# Surrogate-model predictions for possibly hypothetical materials (not first-principles results)

[ML-r²SCAN] Sc2VRh3 [P63/mmc, no. 194]: imaginary dielectric function ε2 (interband only) at 5 eV = 9.1
[ML-r²SCAN] La6AuNi5 [Cmmm, no. 65]: imaginary dielectric function ε2 (interband only) at 5 eV = 7.26
[ML-r²SCAN] Sc3TiAl8 [R3m]: imaginary dielectric function ε2 (interband only) at 5 eV = 10.5
[ML-r²SCAN] YPd3Zn2 [P63/mmc, no. 194]: imaginary dielectric function ε2 (interband only) at 5 eV = 6.11
[ML-r²SCAN] Sr4La2Ga9Cu3 [Pbcn, no. 60]: imaginary dielectric function ε2 (interband only) at 5 eV = 6.43
[ML-r²SCAN] La2Pt3Ge6 [P-62m, no. 189]: imaginary dielectric function ε2 (interband only) at 5 eV = 9.4
[ML-r²SCAN] PbVS3 [P63/mmc]: imaginary dielectric function ε2 (interband only) at 5 eV = 9.4
[ML-r²SCAN] Zr4SiC3 [P63/mmc]: imaginary dielectric function ε2 (interband only) at 5 eV = 8.9
[ML-r²SCAN] Ag5Cu3 [Imm2, no. 44]: imaginary dielectric function ε2 (interband only) at 5 eV = 4.19
[ML-r²SCAN] BaSb2Sn2 [I4/mmm, no. 139]: imaginary dielectric function ε2 (interband only) at 5 eV = 5.78
[ML-r²SCAN] HfGaCu [P4/nmm, no. 129]: imaginary dielectric function ε2 (interband only) at 5 eV = 10.6
[ML-r²SCAN+rVV10] InSbPd27Pt6 [Pm-3m, no. 221]: imaginary dielectric function ε2 (interband only) at 5 eV = 5.06